Properties predicted by machine learning for known or invented materials

Task: estimate the ML-r2SCAN+U and HSE06 result for tetragonal BiGaO$_{2}$S (space group #99).
Answer: ion-clamped dielectric constant 6.0